Output of a DFT surrogate (not calculations)

ML-r²SCAN+rVV10 run on film of chromium (110) on Sr-terminated orthorhombic perovskite-structured strontium hafnate (010) finished: spacing = 2.42 Å
ML-hybrid DFT (HSE06) run on Ca2ErFeO6 (space group Fm-3m) finished: electronic polarisability = 16.9 Å³ per formula unit
ML-DFT (r2SCAN) run on VNi6Ge (space group P1) finished: width of hyperbolic range = 0.000 eV
ML-DFT (r2SCAN) run on LaLiCo3Rh (space group P6/mmm) finished: reflectance (550 nm) = 56.7 %
ML-DFT (r2SCAN) run on Hf7NbCo48Ag8 (space group P4/nmm) finished: plasmonic quality −ε1/ε2 at 633 nm = 0.21
ML-DFT (r2SCAN) run on Sr2Au3As (space group Imm2) finished: least unscreened plasma energy over polarisations = 2.40 eV
ML-DFT (r2SCAN) run on Ba2In2O5 (space group Pbca), (001) slab finished: filled surface states above valence top = 0.181 eV
ML-r²SCAN+rVV10 shifted to the HSE06 gap run on K4Rb2Ca3Ce3S12 (space group P2_1) finished: efficiency of an ideal solar cell 0.5 μm thick by direct absorption = 12.8 %